Approximate values from a learned model for materials that may not exist.

Within ML-HSE06 + SOC, a Zn0.5625Cd0.25Mg0.1875Te/In0.1875Ga0.8125Sb heterostructure, (001) orientation, at the in-plane lattice constant of GaSb is found to have an estimated bandgap of In0.1875Ga0.8125Sb of 0.44 eV.
GaAs/AlAs0.6875Sb0.3125 on InAs(001) was studied in ML-HSE06 + SOC, where its estimated bandgap of AlAs0.6875Sb0.3125 equals 1.2 eV.
an In0.375Ga0.625As0.8125Sb0.1875/In0.75Al0.25As0.5625Sb0.4375 heterostructure, (001) orientation, at the in-plane lattice constant of InP was studied in ML-HSE06 + SOC, where its estimated bandgap of In0.75Al0.25As0.5625Sb0.4375 equals 0.57 eV.
Within ML-HSE06 + SOC, an In0.375Ga0.625As0.4375P0.5625/AlAs heterostructure, (001) orientation, at the in-plane lattice constant of GaAs is found to have an estimated bandgap of AlAs of 2.0 eV.
an AlAs0.25Sb0.75/In0.4375Al0.5Ga0.0625As heterostructure, (001) orientation, at the in-plane lattice constant of In0.375Al0.625As was studied in ML-HSE06 + SOC, where its estimated bandgap of In0.4375Al0.5Ga0.0625As equals 1.5 eV.
an Al0.9375Ga0.0625As0.0625Sb0.9375/In0.25Al0.75As0.3125Sb0.6875 heterostructure, (001) orientation, at the in-plane lattice constant of InP was studied in ML-HSE06 + SOC, where its estimated bandgap of In0.25Al0.75As0.3125Sb0.6875 equals 1.2 eV.
Within ML-HSE06 + SOC, an In0.25Ga0.75As0.75Sb0.25/In0.3125Al0.6875As heterostructure, (001) orientation, at the in-plane lattice constant of In0.25Ga0.75As is found to have an estimated bandgap of In0.3125Al0.6875As of 1.9 eV.
Within ML-HSE06 + SOC, Si0.59375Ge0.40625/Zn0.875Mg0.125S on Zn0.6875Cd0.3125S(001) is found to have an estimated bandgap of Zn0.875Mg0.125S of 3.2 eV.
Within ML-HSE06 + SOC, a MgS/Al0.5Ga0.5As0.75Sb0.25 heterostructure, (001) orientation, at the in-plane lattice constant of AlAs is found to have an estimated bandgap of Al0.5Ga0.5As0.75Sb0.25 of 1.5 eV.
Within ML-HSE06 + SOC, In0.0625Ga0.9375P/In0.5Al0.3125Ga0.1875P on InP(001) is found to have an estimated bandgap of In0.5Al0.3125Ga0.1875P of 1.7 eV.
GaAs0.625P0.375/Si on GaAs(110) was studied in ML-HSE06 + SOC, where its estimated bandgap of Si equals 0.9 eV.
a Si0.125Ge0.875/Al0.8125Ga0.1875P heterostructure, (110) orientation, at the in-plane lattice constant of In0.75Al0.25P was studied in ML-HSE06 + SOC, where its estimated bandgap of Al0.8125Ga0.1875P equals 1.8 eV.